# Machine-learning estimates for possibly hypothetical materials (not simulated directly)

## Sc2S2ICl [Pmm2]
ML-r²SCAN+rVV10 shifted to the HSE06 gap results
birefringence at a wavelength of 589 nm: 0.28

## MgCd₃Se₄ (magnesium cadmium selenide) [#121]
an ML model of an independent-particle absorption spectrum (r²SCAN, shifted to HSE06's gap) results
birefringence at a wavelength of 589 nm: 0.0069

## SrRh₂(P₂O₇)₂ [#2]
ML-r²SCAN shifted to the HSE06 gap results
birefringence at a wavelength of 589 nm: 0.074

## Fr₃BaSr₂H₉ (francium barium strontium hydride) [#164]
ML-r²SCAN shifted to the HSE06 gap results
birefringence at a wavelength of 589 nm: 0.0038

## AcAgSnSe₃ (actinium silver tin selenide) [#63]
ML-r²SCAN+rVV10 shifted to the HSE06 gap results
birefringence at a wavelength of 589 nm: 0.36

## Rb₂PtI₂Cl₄ [#139]
ML-r²SCAN+rVV10 shifted to the HSE06 gap results
birefringence at a wavelength of 589 nm: 0.80

## KLiPbO₂ (potassium lithium lead oxide) [#12]
ML-r²SCAN+rVV10 shifted to the HSE06 gap results
birefringence at a wavelength of 589 nm: 0.129

## MgSnCl₄ (magnesium tin chloride) [#5]
ML-r²SCAN+U shifted to the HSE06 gap results
birefringence at a wavelength of 589 nm: 0.094